Predictions of a model fitted to DFT for known or invented materials.

Q: What does ML-HSE06 give for LaTaO4 (lanthanum tantalate) (space group P2/c, No. 13)?
A: The high-frequency dielectric constant is 4.08.

Task: estimate the ML-r2SCAN+rVV10 result for Ti3Se2 (space group I4/mmm, No. 139).
Answer: predicted energy band gap 0.00 eV

Task: estimate the ML-r2SCAN+rVV10 result for the (01-12) facet of RbDy2SbTe2 (space group P-3m1, No. 164) (remark: 4f levels left out).
Answer: E_vac − E_VBM 4.07 eV

Task: estimate the ML model of the study of adsorption in HSE06 (starting from r2SCAN's structures) result for the (110) facet of Y11Bi6Sb4 (space group Cc, No. 9).
Answer: hydrogen adsorption energy calculated with the HSE06 hybrid functional -0.99 eV

Q: What does an ML model of a learned potential give for amorphous Sb0.18Te0.36S0.46?
A: The density (d) is 4.52 g/cc.

Task: estimate the ML-r2SCAN with HSE06 band edges result for PdGa5 in contact with AlN(0001) (remark: this method failed a lab check).
Answer: n-type SBH 2.50 eV

Q: What does ML-HSE06 give for C6H10TeRhO2 (space group P63mc, No. 186)?
A: The predicted energy band gap is 2.00 eV.

Q: What does ML-r2SCAN+rVV10 give for HfSeS (space group C2/m, No. 12)?
A: The bulk modulus B is 34.7 GPa.

Task: estimate the ML-r²SCAN result for HfCoMg (space group P-1, No. 2).
Answer: formation energy -0.11 eV atom⁻¹

Task: estimate the ML-r2SCAN+rVV10 result for ReBr2Cl2 (space group Fdd2).
Answer: average electron effective mass 6.1 m_e

Task: estimate the ML-r²SCAN result for Li2Al3O4F3 (space group P1, No. 1) (remark: without LO-TO splitting).
Answer: top zone-centre optical mode 848 cm⁻¹

Task: estimate the ML-r²SCAN result for Y3Pd4 (space group R-3, No. 148).
Answer: bulk modulus B 100 GPa

Task: estimate the ML-RPBE result for the (110) facet of Sc2ZrN3 (space group Immm, No. 71).
Answer: OH adsorption energy (RPBE) -1.05 eV

Task: estimate the ML-r2SCAN+rVV10 with HSE06 band edges result for NaCl(110) on top of CaCN2(11-20).
Answer: VBM of the film relative to the substrate -2.26 eV

Q: What does ML-r²SCAN give for Sc3Cu2Ag3 (space group P-62m)?
A: The formation energy is -0.21 eV atom⁻¹.

Task: estimate the ML-r²SCAN result for a dilute Co solute in Ta (tantalum metal) (space group Im-3m, No. 229).
Answer: enthalpy of solution from the pure element 0.29 eV